Within ML-r2SCAN+U, Ti9Cr14Cd7TeO44 (space group P-1) (remark: without LO-TO splitting) is found to have a highest phonon wavenumber at q = 0 (without LO–TO splitting) of 746 cm^-1.

K2RhF5 (space group Cmcm) was studied in ML-r²SCAN (remark: without LO-TO splitting), where its highest phonon wavenumber at q = 0 (without LO–TO splitting) equals 577 cm^-1.

TiO(SO3) (space group P212121) was studied in ML-r2SCAN+U (remark: without LO-TO splitting), where its highest phonon wavenumber at q = 0 (without LO–TO splitting) equals 1128 cm^-1.

Within ML-r²SCAN, Cu3PO4 (space group P-3m1) (remark: without LO-TO splitting) is found to have a highest phonon wavenumber at q = 0 (without LO–TO splitting) of 1069 cm^-1.